{"formula": "Rb2NiFeH6", "sg": "P-3m1", "xc": "ML-r2SCAN", "r2SCAN band gap before spin-orbit correction [eV]": 1.24}
{"formula": "Mg3Ca3Mo2N8", "sg": "P212121, No. 19", "xc": "ML-r2SCAN", "r2SCAN band gap before spin-orbit correction [eV]": 2.79}
{"formula": "RbZr6TlO13", "sg": "Cmcm, No. 63", "xc": "ML-r2SCAN", "r2SCAN band gap before spin-orbit correction [eV]": 3.89}
{"formula": "Ag2ZrF8", "sg": "P-3m1, No. 164", "xc": "ML-r2SCAN", "r2SCAN band gap before spin-orbit correction [eV]": 0.99}